ML-r2SCAN+rVV10 predicts that non-crystalline Te–S (86 at.% Te and 14 at.% S) (remark: a learned potential made the glass) has a modulus of elasticity in tension of 18.7 GPa.